Properties predicted by machine learning for possibly hypothetical materials.

With ML-r2SCAN+rVV10, we obtain for a Ti3O(0001) [P-31c]/SrO(100) [Fm-3m] junction (remark: this method failed a lab check) a work per unit area to separate the interface into two free surfaces of 1.34 J/m².